## AgMg (110) coating on MgWO4 (010)
ML-r2SCAN+rVV10 results
remark: this method failed a lab check
work of interfacial separation per unit area: 0.71 J/m²

## CaSe2 (#62)
ML-r2SCAN+rVV10 results
hole effective mass mh*: 0.53 mₑ